Learned estimates of DFT results for known or invented materials (not simulated directly).

ML-r²SCAN+rVV10 run on amorphous Sb30Ge33Te37 (remark: a learned potential made the glass) finished: density = 5.73 g cm⁻³
ML-DFT (r2SCAN) run on Co₇₁Ta₁₁W₈P₁₀ glass (at.%) (remark: a learned potential made the glass) finished: density = 11.11 g cm⁻³
ML-r²SCAN+rVV10 run on amorphous As9Se83S8 (remark: a learned potential made the glass) finished: density = 4.06 g cm⁻³
ML-r²SCAN+rVV10 run on amorphous (Ga₂O₃)₀.₇₇(Al₂O₃)₀.₂₃ (remark: a learned potential made the glass) finished: density = 4.80 g cm⁻³